Predictions of a model fitted to DFT (not first-principles results)

We ran ML-DFT-r2SCAN on ZrVB [Pnma] and found that its electrical resistivity at 300 K is 54 micro-ohm cm.

We ran ML-DFT-r2SCAN on TiPd4Au5 [P-1, no. 2] (remark: without LO-TO splitting) and found that its highest optical phonon frequency at Γ is 211 cm⁻¹.

When the Fe (100)–ML WSi2N4 interface is calculated with ML-r²SCAN+rVV10 with HSE06 band edges (remark: this method failed a lab check), the n-SBH is 0.22 eV.

We ran ML-DFT-HSE06 on PtTiS4 [P-3m1, no. 164] and found that its predicted bandgap energy is 0.88 eV.